Estimates for ideal, clean interfaces

Compound	Method	Work of separation [J/m²]
I-4 Zr3Te(100) on Pm-3m PrMg(110)	ML-estimated r2SCAN+rVV10	1.97
VTc(110) [Pm-3m] grown on Hf(10-11) [P63/mmc]	ML-estimated r2SCAN+rVV10	4.65